Surrogate-model predictions

Crystal  Functional  Work of interfacial separation [J/m2]
film of face-centered cubic Ag(110) on tetragonal V₃B₂(201)  ML-estimated r2SCAN+rVV10  2.62